Machine-learning estimates, not calculations

* SiO2 (P3221), Ge interstitial, q = -2, α-quartz: surrogate r2SCAN long-range migration barrier 1.07 eV